Neural-network predictions (not first-principles results).

Calculations on ThHf6ZrO16 (space group P-42m) with ML-r²SCAN yield a ΔE_f of -3.8 eV/atom.
With ML-HSE06, we obtain for orthorhombic Cu₂MgSe₃ (space group Imm2, orthorhombic) a ΔE_f of -0.6 eV/atom.